These calculated values have been blurred a little, so none is exact.

Going by approximate DFT-HSE06, the 3D migration barrier for N migration by the interstitial mechanism in Ge (Fd-3m, diamond-cubic, charge -1) (remark: At the lowest form or the saddle a carrier is only weakly bound, and spreads over much of the supercell) should be about 0.9 eV.
Note on interstitial germanium (Ge_i) diffusion in 4H-silicon carbide (P63mc, no. 186, net charge 0): (0 0 1) in-plane migration barrier with approximate DFT-HSE06 is 2.1 eV.
This section concerns interstitial tantalum (Ta_i) diffusion in zinc blende gallium(III) phosphide (F-43m, no. 216, net charge 0, unpaired electrons: 1) (remark: The search reached its limit of time before it had tried every likely hop, so a lower path is likelier than usual; If the spin changes on the way, to 3 unpaired electrons, the barrier in r2SCAN could be as low as 1.66 eV; If the spin changes on the way, to 3 unpaired electrons, the barrier in HSE06 could be as low as 1.70 eV), whose 3D migration barrier in approximate DFT-r2SCAN is 2.11 eV.
Modelling migration of the Te_Ge–V_Ge pair in diamond-cubic germanium (Fd-3m, no. 227, doubly negative) with approximate DFT-HSE06, one finds that the 3D migration barrier is 1.3 eV.
Turning to interstitial hafnium (Hf_i) diffusion in ordered zinc blende Si0.5Ge0.5 (F-43m, no. 216, singly positive, unpaired electrons: 3) (remark: If the spin changes on the way, to 1 unpaired electrons, the barrier in r2SCAN could be as low as 1.88 eV; If the spin changes on the way, to 1 unpaired electrons, the barrier in HSE06 could be as low as 1.95 eV), the approximate DFT-r2SCAN 3D migration barrier amounts to about 2.28 eV.
Here the 3D migration barrier for migration of the Y_Ga–V_Ga pair in zinc blende gallium(III) arsenide (F-43m, no. 216, triply negative) is given by approximate DFT-r2SCAN as 2.47 eV.
When Ti migration by the interstitial mechanism in La2O3 (P-3m1, hexagonal, charge +4) (remark: The lowest form's or the saddle's largest moves, in the smaller cell and then in HSE06, add up to over 0.8 Å, so HSE06's value is less sure) is treated with approximate DFT-HSE06, the (0 0 1) in-plane migration barrier is about 1.34 eV.
For interstitial tin (Sn_i) diffusion in zircon-type hafnium orthosilicate (I41/amd, no. 141, net charge +4), the migration energy (Em) parallel to [0 0 1] expected from approximate DFT-HSE06 is about 2.09 eV.
Within the approximate DFT-HSE06 approximation, the 3D migration barrier for migration of the Zr_Ga–V_Ga pair in wurtzite gallium(III) nitride (P63mc, no. 186, doubly negative) takes the value 2.71 eV.
Applied to interstitial carbon (C_i) diffusion in zinc blende gallium(III) phosphide (F-43m, no. 216, doubly positive), approximate DFT-HSE06 gives the 3D migration barrier as about 1.41 eV.
The approximate DFT-HSE06 value of the 3D migration barrier for interstitial silicon (Si_i) diffusion in zinc blende cadmium telluride (F-43m, no. 216, net charge 0) is about 0.6 eV.
For interstitial beryllium (Be_i) diffusion in monoclinic hafnia (P21/c, no. 14, doubly positive), approximate DFT-r2SCAN gives the migration energy (Em) parallel to [0 0 1] as about 0.66 eV.
When Ru migration by the interstitial mechanism in ZnTe (F-43m, zinc-blende, charge 0, unpaired electrons: 2) (remark: The search reached its limit of time before it had tried every likely hop, so a lower path is likelier than usual) is treated with approximate DFT-r2SCAN, the 3D migration barrier is 0.95 eV.
The approximate DFT-r2SCAN result for the (1 0 0) in-plane migration barrier of In migration by the interstitial mechanism in ZrO2 (P21/c, monoclinic, charge +1) is about 1.6 eV.
Within approximate DFT-r2SCAN, the 3D migration barrier for migration of the Ta_Co–V_Co pair in hcp cobalt (P63/mmc, no. 194) comes to about 0.31 eV.
